Estimates, from a fitted model

Columns: ML-estimated lattice constant a [angstroms]; ML-estimated atomic volume Ω [Å³ per atom]
YAgGe (P-62m) is 7.12 20.4
tetragonal Ca2V2SiH2Se8 (No. 82) is 9.27 21.5
Ga0.96Pd0.04 (Fm-3m) is 8.15 18.13
cubic Tl3SbSe3 (No. 198) is 9.59 29.5
cubic Ir0.06Pt0.94 intermetallic (No. 225) is 5.204 15.06
cubic CuCo2Se4 (copper cobalt selenide) (No. 227) is 10.00 17.55
Al2SnBr2 (P-3m1) is 4.889 28.3
cubic Pb0.552Cd0.2457Mn0.0273Sr0.175F2 (No. 225) is 6.36 15.80